Estimates for ideal, clean interfaces

estimated r2SCAN+rVV10 gives Pm-3m TmTl(110) on Cmcm ZrGe2(010) a work of separation W_sep of 2.43 J/m2.
estimated r2SCAN+rVV10 predicts that ThTe (110) grown on Si (110) (remark: this method failed a lab check: work of separation) has a work of separation W_sep of 2.26 J/m2.